Slide 4: Fe₃Ni₄ at a glance
ML-estimated elastic constant C11: 236 GPa